Estimates for ideal, clean interfaces

Formula; Functional; Remark; Work of separation [J/m²]
P-3m1 La2O3(01-11) on R-3m NaInSe2(01-12); ML-estimated r²SCAN+rVV10; -; 0.8
Ta2Ni(101) grown on BaH2(100); ML-estimated r²SCAN+rVV10; this method failed a lab check: work of separation; 1.9